- a-Mg0.7Si0.3O0.95N0.24 deposited on InAlAs2: ML-r²SCAN with hybrid band edges (remark: a learned potential made the glass; this method failed a lab check) electron barrier 1.71 eV
- Sr3TiGeO7 (I4mm): ML-r²SCAN mean electron mass 0.70 electron masses
- monolayer Bi2Se3 supported on IrTe2: ML-r²SCAN+rVV10 unrelaxed work of separation 0.29 J/m²
- monolayer WSe2 supported on ZrSiTe: ML-r²SCAN+rVV10 unrelaxed work of separation 0.28 J/m²
- I-42d MgGeP2(101) on F-43m GaP(110): ML-r²SCAN+rVV10 with HSE06 band edges valence offset (film less substrate) -0.06 eV
- I-42d CuInSe2(110) on F-43m InAs(110): ML-r²SCAN+rVV10 with HSE06 band edges valence offset (film less substrate) -0.14 eV
- O11Sc2Te4 (C2/c, #15): ML-r²SCANh energy of formation -1.92 eV per atom
- Mg4VO5 (I4/mmm): ML-HSE06 electronic permittivity 3.40
- Ba3In2O6 (I4/mmm), (001) surface, from the bulk band edges: ML-r²SCAN ionization potential 4.35 eV
- AlSb0.5As0.5/AlSb interface on a (110) InAs0.3125P0.6875 substrate: ML-HSE06 with spin–orbit coupling (remark: this method failed a lab check) electron barrier from the first layer into the second -0.11 eV
- AsCd2ClF4H4 (Pnma, #62): ML-r²SCAN bulk modulus 36.9 GPa
- MoO6Zn3 (R-3, #148): ML-r²SCAN electronic permittivity 5.59
- Ba4AlNbO8 (P21/c), (100) surface, from the bulk band edges: ML-r²SCAN ionization potential 3.41 eV
- barium hydroxide iodide (Ba(OH)I) (Pnma, #62), vacancy on the I sublattice (V_I): ML-HSE06 (remark: further charges may be stable) transition level above valence band (+1/0) 4.09 eV
- GaGe3Ti2 (C222, #21), (010) facet: ML-r²SCAN surface energy 1.45 J/m²
- BeGe4N7Y (P63mc, #186): ML-HSE06 electronic permittivity 5.23